Machine-learning estimates, not calculations

We ran ML-estimated HSE06 on a nearest-neighbor pair of an extra, interstitial Be atom and Mg at a Hf site in monoclinic HfO2 (space group P21/c) and found that its neutral complex dissociation energy is 7.93 eV.

We ran ML-estimated HSE06 hybrid DFT on In on C's site next to vanadium (V, which isn't a vacancy) on Si's site in 4H-SiC (space group P63mc) and found that its E$_b$ (energy released on pairing) for n-type limit, E$_F$ = E$_c$ is 0 eV.

When a Sb atom occupying a Si site paired with Zn at a Si site in β-Si3N4 is calculated with estimated HSE06, the pair binding energy (Sb_Si(+1) + Zn_Si(0) → Sb_Si–Zn_Si(+1)) is 0.33 eV.

When niobium at a tungsten site next to substitutional zinc on the tungsten sublattice in 2H-WSe2 (space group P63/mmc) is calculated with ML-estimated HSE06, the Fermi-level-dependent binding energy at the valence band's top is 0.39 eV.

We ran ML-HSE06 on Ge on Al's site next to Te on O's site in α-Al2O3 and found that its complex binding energy for total charge -1 is 0.85 eV.

When Zr_Zn with a neighbouring V_Zn with charge 0 in ZnO (wurtzite) is calculated with ML-r2SCAN, the migration barrier is 1.46 eV.

We ran ML-HSE06 on Li on Al's site next to Sn on Al's site in wurtzite AlN (remark: shallow levels aren't counted) and found that its transition level for +2/+1 relative to the VBM is 0 eV.

When Ga occupying one Hf site and Zn substituting for Zr side by side in HfZrO4 (space group Pc) (an ordered alloy) is calculated with estimated HSE06, the energy lowering upon pairing, Ga_Hf(0) + Zn_Zr(0) → Ga_Hf–Zn_Zr(0) is 0.91 eV.